Estimated by a model fitted to DFT

| Formula | Functional | Interfacial work of separation [J m-2] |
|---|---|---|
| TbZn(100) (Pm-3m) with a Nb₄N₅(001) (I4/m) overlayer | ML-predicted r2SCAN+rVV10 | 3.19 |
| Fddd TiSi2(111) on Cmcm HfGe2(010) | ML-predicted r2SCAN+rVV10 | 2.55 |